Machine-learning estimates, not calculations

crystal, space group, system, method, remark, result
bixbyite In2O3, Ia-3, Ti on In's site next to W on In's site, ML-HSE06, -, Fermi-level-dependent binding energy at mid-gap -0.75 eV
MgO, Fm-3m, Be on the Mg sublattice as a nearest neighbour of substitutional Na on the Mg site, estimated HSE06, shallow levels aren't counted, location of ε(+1/0) above the valence band edge 0.13 eV
α-Ge, -, complex of aluminum in place of one germanium atom and tellurium replacing a germanium atom, estimated HSE06, -, binding energy evaluated at mid-gap 0.84 eV
quartz (SiO2), P3221, Hf_Si-Y_Si complex, ML-estimated HSE06, shallow levels aren't counted, "0/-1 level, VBM-referenced 2.44 eV"
ZnS, -, "+1 state of Al_i, zinc-blende", ML-predicted r2SCAN, -, activation energy for migration 1.08 eV
monoclinic HfO2, -, 1NN complex of the I_O substitutional defect with one Ca atom in place of a host Hf atom, ML-HSE06, -, binding energy of the +1 complex 2.3 eV
4H-SiC, P63mc, K atom occupying a C site paired with Si on the C site, ML-HSE06, -, binding energy evaluated at mid-gap 0.86 eV
bulk 2H-WS2, -, O occupying one S site immediately neighbouring In on the W sublattice, estimated HSE06, -, association energy for In_W(-2) + O_S(0) → In_W–O_S(-2) 0.35 eV
monoclinic ZrO2, -, Sn on Zr's site next to Sr on Zr's site, estimated HSE06, -, "energy lowering upon pairing, Sn_Zr(+1) + Sr_Zr(0) → Sn_Zr–Sr_Zr(+1) 0.6 eV"
C, Fd-3m, 1NN complex of the Fe_C substitutional defect with substitutional Ge on the C site, surrogate HSE06, shallow levels aren't counted, 0/-1 ionization level above the VBM 3.72 eV
zinc-blende InP, -, O in place of one P atom paired with a Sc_In substitution, surrogate HSE06, -, association energy for O_P(+1) + Sc_In(0) → O_P–Sc_In(+1) 0.41 eV
Si-I, -, C_i interstitial paired with a Co_i interstitial, ML-estimated HSE06, -, binding energy in the neutral charge state 1.56 eV
HfZrO4, Pc, "Cu on Hf's site next to interstitial Cu, an ordered alloy", estimated HSE06, -, binding energy for all-neutral constituents 6.55 eV
anatase TiO2, -, Nb on the Ti site next to a Fe interstitial, estimated HSE06, -, binding energy (positive if they attract) (Nb_Ti(+1) + Fe_i(+1) → Nb_Ti–Fe_i(+2)) -0.16 eV
Ga2O3, C2/m, "Re_Ga–V_Ga complex [+1], β-phase", ML-predicted r2SCAN, -, activation energy for migration 3.01 eV
zinc-blende AlAs, F-43m, single Ni interstitial immediately neighbouring the Ag_Al substitutional defect, ML-HSE06, -, binding energy of the -1 complex 0.67 eV
CdTe, F-43m, "Hf hopping via vacancies, zinc-blende, on Cd's site, paired with a vacancy of Cd, charge -2", ML-estimated r2SCAN, -, migration energy 1.37 eV
wurtzite AlN, -, potassium on the aluminum site paired with a zirconium atom occupying an aluminum site, ML-HSE06, -, binding energy of the pair in charge state +1 0.5 eV
cubic BAs, F-43m, Ta_B-V_As complex, estimated HSE06, -, binding energy (positive if they attract) (Ta_B(+1) + v_As(0) → Ta_B–v_As(+1)) 2.82 eV
zircon-type HfSiO4, -, titanium on the hafnium site next to tungsten on the silicon site, ML-HSE06, -, pair binding energy (Ti_Hf(-1) + W_Si(+1) → Ti_Hf–W_Si(0)) 0.82 eV
rutile GeO2, P42/mnm, complex of Si at a site normally held by Ge and I occupying one O site at nearest-neighbour separation, ML-predicted HSE06, -, binding energy (positive if they attract) (I_O(+3) + Si_Ge(0) → I_O–Si_Ge(+3)) 0.21 eV
wurtzite GaN, P63mc, Mo on Ga's site next to Sc on Ga's site, ML-estimated HSE06, shallow levels aren't counted, +3/+2 thermodynamic level (from VBM) 0.81 eV
zinc-blende GaAs, F-43m, "C on As's site next to interstitial vanadium (V, which isn't a vacancy)", ML-estimated hybrid DFT (HSE06), -, binding energy (positive if they attract) (between neutral defects) 1.7 eV
beta-Si3N4, P63/m, Ca substituting for Si paired with a N_i interstitial, estimated HSE06, -, binding energy for all-neutral constituents 2.77 eV